Rough figures, taken from calculations and perturbed at random.

Entry for the CdS₁₋ₓSeₓ (x = 0.6875)/MgSe₁₋ₓTeₓ (x = 0.3125) heterojunction, pseudomorphic on GaSb(110): approximate HSE06 + spin-orbit coupling conduction-band edge of the second layer above that of the first layer = about 1.3 eV.
With exchange and correlation described by approximate hybrid DFT (HSE06), the association energy (isolated defects minus complex) for neutral defects for the O-vacancy pair (O_N–V_N) in h-BN (remark: O_N–v_N(+1) has rearranged away from the named sites; O_N–v_N can rearrange into a lower defect) is -0.6 eV.
Approximate hybrid DFT (HSE06) | the Sc-for-Ga or Sc-for-In substitution at the heterointerface of In₀.₂₅Ga₀.₇₅As on (001)-oriented GaAs (1.56×10¹⁴ per cm²) | segregation energy from bulk GaAs | -0.26 eV
We consider P substituting for Ge in plane 1 at the interface of amorphous Ti₀.₅₀(Si,Ge)0.50 on Si₀.₅Ge₀.₅ (site 3, with 1 Ti, 2 Ge and 2 Si neighbors, sample 17), for which the approximate HSE06 + spin-orbit coupling energy change on segregation from the bulk is -0.55 eV.
The table lists the approximate hybrid DFT (HSE06) E_seg (from bulk Ge) for substitutional Pb on Ge or Si sites at the Ge/Si(001) interface (1.69×10¹⁴ per cm²) as about 0.0 eV.
For the In₀.₂₅Ga₀.₇₅N-on-GaN(0001) heterointerface, the approximate DFT (r2SCAN) conduction-band edge of In₀.₂₅Ga₀.₇₅N above that of GaN is about -0.5 eV.
When Ga for Si in plane 2 (site 3, with 1 Ti and 4 Si as neighbours) at a contact of amorphous Ti0.50Si0.50 on Si, sample 7 is treated with approximate r2SCAN (Ansatz, on VASP's structure), the Φ_Bn shift is about 0.3 eV.
[approximate r2SCAN+rVV10 with HSE06 band edges] The valence-band edge of the film above that of the substrate for spinel ZnAl₂S₄ (100) with a ferroelectric orthorhombic ZrO₂ (100) overlayer is about -2.03 eV.
Note that the approximate DFT (r2SCAN) rigid work of separation for the a-HfO₂–crystalline Pt₃Ti interface, with 7 interfacial O atoms per nm² (remark: a learned potential made the glass) is about 3.92 J m⁻².
Modelling a vacancy of In next to interstitial H in bixbyite In2O3 (Ia-3) (remark: the host may rearrange around v_In–H_i(+1)) with approximate PBE0, one finds that the association energy (isolated defects minus complex) for V_In⁰ + Hᵢ⁺ -> (V_In-Hᵢ)⁺ is 0.96 eV.
If you need the work of separation (WoS) for orthorhombic RuGa₂ (111) grown on hexagonal Si₃N₄ (101̄0), approximate r2SCAN+rVV10 gives about 2.37 J m⁻².
Checked the approximate r2SCAN (Ansatz, on VASP's structure, k points: 4) energy change on segregation from the bulk for B substituting for Si in plane 4 (site 1, 4 Si neighbors) at the a-Ti₀.₅₀Si₀.₅₀/Si interface, sample 23 and got -0.3 eV.
Approximate DFT (r2SCAN) puts the association energy (isolated defects minus complex) for Ca_Hf²⁻ + Nb_Hf⁰ -> (Ca_Hf-Nb_Hf)²⁻ for the Ca-Nb pair (Ca_Hf–Nb_Hf) in baddeleyite-type HfO₂ at about 0.34 eV.
Estimated E_seg (from bulk Si) for Cl as an interstitial at the interface of Si on Si0.75Ge0.25(001) (0.83×10¹⁴ per cm²) (remark: the alloy is an ordered stand-in) (approximate DFT (r2SCAN)): about -0.1 eV.
